All results below come from a machine-learned surrogate that estimates what the named method would give; none is a calculation or measurement. Some random noise has been added.

Next is the Al(001)/MgB2(10-11) (aluminium diboride structure) boundary decorated with O at 13.3 atoms per nm² (remark: not checked against measurements), where ML-estimated r2SCAN puts the relaxed interfacial work of separation at 0.5 J/m2.
We report the ML-estimated HSE06 pair binding strength (energy by which the neutral pair lies below its separate neutral constituents) for the nearest-neighbour configuration of one B atom in an interstitial position and In occupying one Al site in wurtzite AlN as 1.1 eV.
ML-estimated r2SCAN puts the relaxed work of separation (impurity left on the energetically preferred surface) for Sr(001) on YSi(010) (CrB structure) with 2.7 O atoms per square nanometre where the two meet (remark: not checked against measurements) at 0.9 J/m².
Entry for the Ta(110)/HfO2(110) (polar orthorhombic hafnia structure) boundary decorated with C at a dose of 2.7e14 cm^-2 (remark: this method failed a lab check: a work of adhesion's change between two substrates): ML-estimated r2SCAN+rVV10 work of separation (relaxed separated slabs minus the joined interface, per unit area, with the impurity on its preferred side) = 2.4 J/m2.
Using ML-estimated HSE06, we find that the binding energy (drop in energy from two distant neutral defects to one neutral pair) for a defect pair in SiGe, ordered as zinc blende (the real alloy is random) with Zr at a site normally held by Si next to Zr occupying one Si site is 0.1 eV.
The ML-estimated HSE06 functional places the defect binding energy (pair and separate parts all uncharged, positive means bound) for zinc-blende GaAs containing an extra S atom between lattice sites and the Cu interstitial as nearest neighbours at 1.34 eV.
At the ML-estimated r2SCAN+rVV10 level, the relaxed adhesion energy (work per area to split the interface, minimized over which surface keeps the impurity) for CrB-type TaB(111) covered first with an amount of Cl equivalent to 0.86 ML and then with La(111) (remark: this method has passed no lab check, and failed one on pairs that react) is about 2.2 J/m².
Property: pair binding energy; system: a pair of adjacent defects in SiGe, ordered as zinc blende (the real alloy is random) comprising one Ru atom in place of a host Si atom and an extra Pd atom between lattice sites (remark: all defects neutral); ML-estimated HSE06 value: 1.3 eV.
[ML-estimated HSE06] The neutral complex binding energy for SiGe, ordered as zinc blende (the real alloy is random) containing the Hf_Ge substitutional defect and vanadium at a site normally held by Si as nearest neighbours is 2.2 eV.
With the ML-estimated HSE06 functional, the pairwise binding energy for the Pd_Ge substitutional defect adjacent to N on the Ge sublattice in SiGe (remark: all defects neutral) works out to 1.2 eV.
With exchange and correlation described by ML-estimated r2SCAN, the segregation energy (minimum dopant energy over interface sites minus its energy within the semiconductor) for N on a host lattice site at the boundary between SiGe(001) and a film of HfSi (remark: an idealized interface) is -3.4 eV.
For the defect-pair binding energy of the nearest-neighbour pair of a single In atom replacing Si and the W-on-Si substitution in SiGe (remark: all defects neutral), ML-estimated HSE06 yields 0.58 eV.
